amorphous Al54As39La7 oxide / ML-DFT-HSE06 (remark: a learned potential made the glass) / estimated band gap including tail states: 4.98 eV